These calculated values have been blurred a little, so none is exact

According to approximate HSE06, Sr on Hf's site next to Sr on Hf's site in monoclinic HfO2 (space group P21/c) (remark: the host may rearrange around Sr_Hf–Sr_Hf(-2)) has a transition level (−2/−4) above E$_v$ of 2.42 eV.
At the approximate HSE06 level, Ge on Al's site next to Zr on Al's site in α-Al2O3 (space group R-3c) (remark: some electrons of Ge_Al–Zr_Al(-3) may be the host's own) shows a triple acceptor level (−2/−3) above E$_v$ of 7.96 eV.
At the approximate HSE06 level, the In–vacancy complex (In$_\text{Ga}$–v$_\text{N}$) in α-gallium(III) nitride shows a double donor level (+2/+1) above E$_v$ of 0.52 eV.
According to approximate HSE06, the Ga–Zn complex (Ga$_\text{Al}$–Zn$_\text{Al}$) in w-aluminium nitride has a donor level (+1/0) above E$_v$ of 0.24 eV.
At the approximate HSE06 level, C on Si's site next to a vacancy of Si in β-Si3N4 (space group P63/m) (remark: C_Si–v_Si(+1) can rearrange into a lower defect; the host may rearrange around C_Si–v_Si(+1); C_Si–v_Si can rearrange into a lower defect) shows a donor level (+1/0) above E$_v$ of 1.38 eV.
At the approximate HSE06 level, the As–vacancy complex (As$_\text{Si}$–v$_\text{C}$) in 4H-carborundum shows a donor level (+1/0) above E$_v$ of 1.89 eV.